Learned estimates of DFT results:

ML-r2SCAN with hybrid band edges predicts that InGaP2 covered by Si0.9Ga0.1O1.95 (remark: a learned potential made the glass; this method failed a lab check) has a conduction band step from InGaP2 to Si0.9Ga0.1O1.95 of 3.4 eV. ML-r2SCAN with HSE06 band edges gives a Ca antisite on the Sc site in CaMg2Sc2Cr4O12 (space group P-1) (remark: further charges may be stable) a trap level Et − Ev (0/−1) of 1.0 eV. an ML model of the study of a defect (r2SCAN+rVV10, against HSE06's band edges, with one trapped carrier's self-interaction removed) gives Sb replacing Te in ordered ZnTe0.5Se0.5 (space group R3m) (remark: further charges may be stable) a mid-gap defect formation energy in the most favourable chemical-potential limit of 0.5 eV. ML-r2SCAN+rVV10 with HSE06 band edges gives Tl (10-10) (P63/mmc)/SrAl4O7 (100) (C2/c) (remark: this method failed a lab check) an n-type barrier height of 1.9 eV. ML-r2SCAN+rVV10 with HSE06 band edges predicts that Ce (001) on β-YF3-structured YF3 (001) has an n-type barrier height of 2.7 eV. ML-DFT-PBEsol predicts that InSn2S3 (space group P-3m1) has a shear modulus G of 23 GPa. ML-DFT-r2SCAN predicts that TlCa3InSe4 (space group P3m1) has a bulk modulus B of 38 GPa. ML-r2SCAN with HSE06's shift gives amorphous Si49La29Ta22 oxide (remark: a learned potential made the glass; this method failed a lab check) an estimated Tauc band gap of 5.5 eV. ML-r2SCAN with HSE06 band edges predicts that interstitial Mg in Mg3SeTe2 (space group Immm) (optimal growth conditions for forming the defect) (remark: further charges may be stable) has a formation energy for EF in the middle of the band gap of 1.0 eV. ML-r2SCAN+rVV10 gives amorphous Al93B4P3 oxide (remark: a learned potential made the glass) a dens. of 3.1 g/cm^3. ML-r2SCAN+rVV10 with HSE06 band edges predicts that Y2C3 (100) (I-43d)/BaCu2O2 (001) (I41/amd) (remark: this method failed a lab check) has an n-type barrier height of 0.2 eV. ML-DFT-r2SCAN predicts that melt-quenched amorphous Si0.44La0.25Sr0.22Ti0.09O1.33N0.22 (remark: a learned potential made the glass) has an estimated Eg (with band tails) of 3.0 eV. ML-DFT-HSE06 gives B10H10N4O2S2 (space group P-1) an estimated energy gap of 4.6 eV. ML-DFT-PBEsol predicts that Fe6Si2B (space group P-62m) has a room-temperature resistivity of 28 μΩ cm. ML-DFT-r2SCAN predicts that SrHfSe3 (space group P2/m) has an ε_elec from r2SCAN of 7.7. ML-DFT-r2SCAN predicts that the (100) surface of RbLa2CuSe4 (space group Cmcm) has a γ_surf of 0.6 J m-2.